crystal & space group & method & remark & highest phonon wavenumber at q = 0 (without LO–TO splitting) [cm⁻¹] \\
\hline
TaGaBaO$_5$ & C2/c & ML-r²SCAN & without LO-TO splitting & 880 \\